Estimated by a model fitted to DFT

At the ML-r²SCAN level, Cd migration by the vacancy mechanism in SiC (F-43m) (3C, on Si's site, paired with a vacancy of Si, charge -2) shows a migration barrier of 4.19 eV.